Estimates, from a fitted model

# ML-estimated θ_D [K]
NdAu₂Ge₂ (neodymium gold germanide) = 224
La-Au-Bi compound LaAuBi = 190
Au₄Rh₇As₆ (gold rhodium arsenide) = 257
Na3Zn2SbO6 = 477
Pb₀.₃₈Ge₀.₆₂S₀.₆Te₀.₄ = 186
LaGe₃W = 254
CrCo5Ga4 = 404
Cs₅Pb₂O₆ (cesium lead oxide) = 159
Pr-Bi-Pt compound Pr₃Bi₄Pt₃ = 176
CuIr₂Te₃.₇₇S₀.₂₃ (P3̄m1, No. 164) = 159
Zr₃Ge₃.₉₅Sb₀.₀₅Pt₃ = 300
Fe₂GeOsO₆ = 428
SrSi₃ (strontium silicide) = 414
Ba-Fe-Ga compound BaFe₂Ga₉ = 303
Fe-Al compound Fe₂Al = 494
CeCu₂Si₀.₀₃Ge₁.₉₇ = 314
Na₆Cr₆C (sodium chromium carbide) = 284
ScPtSi (Pnma) = 316
Pb₀.₆Se₀.₉Sn₀.₄Te₀.₁ = 187
Cu₅Tm₃As₄ (copper thulium arsenide) = 274
Sr₀.₈₅Ru₃.₆₈Ni₀.₃₂As₁₂ (strontium ruthenium nickel arsenide) = 349
CaIr2Si2 = 344
Sr2CuTe0.25W0.75O6 (I4/m) = 373
AlC (aluminum carbide) = 849